Estimated by a model fitted to DFT

According to ML-HSE06, the P_O-Si_La complex in hexagonal La2O3 [P-3m1] has a pair binding energy at total charge +6 of 1.39 eV.
At the estimated HSE06 level, La on Zr's site next to interstitial O in monoclinic ZrO2 shows a binding energy (positive if they attract) (Fermi level at the host's own trapped hole's level) of 0.66 eV.